ML estimates for real and hypothetical materials (not simulated directly)

| crystal | symmetry | theory | bulk modulus K [GPa] |
|---|---|---|---|
| Ba2HfReN5 | P21/m | ML-r2SCAN meta-GGA | 80 |